Rough figures, taken from calculations and perturbed at random

| crystal | system | theory | remark | result |
|---|---|---|---|---|
| SiC | Ga on Si moving with a neighbouring V_Si in the -2 charge state, 4H, unpaired electrons: 3 | approximate HSE06 | The lowest form has the vacancy as far from the guest as the definition allows, so they may repel, and be kept together only by the definition; At the lowest form or the saddle a carrier is only weakly bound, and spreads over much of the supercell; If the spin changes on the way, to 1 unpaired electrons, the barrier in r2SCAN could be as low as 3.64 eV; If the spin changes on the way, to 1 unpaired electrons, the barrier in HSE06 could be as low as 3.52 eV | migration barrier (within the (0 0 1) plane) 3.61 eV |
| wurtzite ZnO | O vacancy beside S at an O site | approximate HSE06 | - | binding energy for E_F pinned at the conduction band's bottom 0.42 eV |